Machine-learning estimates, not calculations

film of monoclinic NbTe₂(101̄) on tetragonal Pd₄S(001) by surrogate r2SCAN+rVV10 => work of separation per unit area 1.66 J/m2
P63/mmc Ti(10-11) on Fd-3m Ge(111) by surrogate r2SCAN+rVV10 (remark: this method failed a lab check: work of separation) => work of separation per unit area 2.95 J/m2
film of cubic HoTl(110) on cubic CdF₂(110) by surrogate r2SCAN+rVV10 (remark: this method failed a lab check: work of separation) => work of separation per unit area 2.64 J/m2
film of trigonal Ge₂Sb₂Te₅(0001) on orthorhombic AlO₂H(100) by surrogate r2SCAN+rVV10 => work of separation per unit area 0.23 J/m2
C2/c Pd5B2(100) on Pnma ZrGe(010) by surrogate r2SCAN+rVV10 => work of separation per unit area 3.16 J/m2
film of tetragonal YSi₂(001) on hexagonal LiPd(0001) by surrogate r2SCAN+rVV10 => work of separation per unit area 3 J/m2
film of pyrite-type RuSe₂(100) on rhombohedral KSmS₂(101̄4) by surrogate r2SCAN+rVV10 => work of separation per unit area 0.73 J/m2
Cu(001) on top of rutile-type GeO₂(100) by surrogate r2SCAN+rVV10 (remark: this method failed a lab check: a work of adhesion's change between two substrates) => interface separation energy 0.88 J/m2
film of rhombohedral Ni₃C(011̄2) on bcc W(110) by surrogate r2SCAN+rVV10 => work of separation per unit area 5.23 J/m2
film of rhombohedral Ni₃S₂(011̄2) on cubic LaMg(110) by surrogate r2SCAN+rVV10 => work of separation per unit area 3.2 J/m2
film of hexagonal NbN(101̄0) on η′-Cu₆Sn₅(001) by surrogate r2SCAN+rVV10 => work of separation per unit area 1.49 J/m2
film of bcc Mo(111) on A-type Nd₂O₃(0001) by surrogate r2SCAN+rVV10 (remark: this method failed a lab check: work of separation) => work of separation per unit area 1.72 J/m2
film of hexagonal Co(0001) on cubic YNiBi(100) by surrogate r2SCAN+rVV10 (remark: this method failed a lab check: work of separation) => work of separation per unit area 2.27 J/m2
film of rutile RuO₂(101) on tetragonal MnGa(001) by surrogate r2SCAN+rVV10 => work of separation per unit area 4.11 J/m2
P21/c MoO2(010) on P63/mmc Be(0001) by surrogate r2SCAN+rVV10 => work of separation per unit area 3.15 J/m2
P63/mmc Mg(0001) on Pm-3m K3OI(100) by surrogate r2SCAN+rVV10 (remark: this method failed a lab check: work of separation) => work of separation per unit area 1.01 J/m2
film of cubic HfRu(110) on cubic YPt₃(100) by surrogate r2SCAN+rVV10 => work of separation per unit area 4.98 J/m2
film of tetragonal TaAs(103) on monoclinic NbSb₂(101̄) by surrogate r2SCAN+rVV10 => work of separation per unit area 0.95 J/m2
film of tetragonal Mo₂B(101) on tetragonal Cu₂WS₄(001) by surrogate r2SCAN+rVV10 (remark: this method failed a lab check: work of separation) => work of separation per unit area 1.84 J/m2
film of monoclinic InTaO₄(010) on HfO₂(010) (Pbca) by surrogate r2SCAN+rVV10 => work of separation per unit area 2.88 J/m2
Li(110) on top of V-ended VB₂(0001) by surrogate r2SCAN+rVV10 (remark: this method has passed no lab check, and failed one on pairs that react) => interface separation energy 2.13 J/m2
Fm-3m Pt(111) on Fddd TiSi2(010) by surrogate r2SCAN+rVV10 => work of separation per unit area 5.02 J/m2
film of β-Mn-type Mo₃Al₂C(110) on rhombohedral NiS(022̄1) by surrogate r2SCAN+rVV10 => work of separation per unit area 3.08 J/m2
film of orthorhombic ScSi(111) on cubic FeNi₃(100) by surrogate r2SCAN+rVV10 => work of separation per unit area 3.76 J/m2